1. junction between ZnSe and GaAsP (43.75% P), coherently strained to (001)-oriented GaAs0.75P0.25: ML-HSE06 + SOC (remark: this method failed a lab check) valence band offset E_v(ZnSe) − E_v(GaAs0.5625P0.4375) -0.69 eV
2. junction between HgCdTe (68.75% Hg) and ZnTe, coherently strained to (001)-oriented CdTe: ML-HSE06 + SOC (remark: this method failed a lab check) valence band offset E_v(Hg0.6875Cd0.3125Te) − E_v(ZnTe) 0.15 eV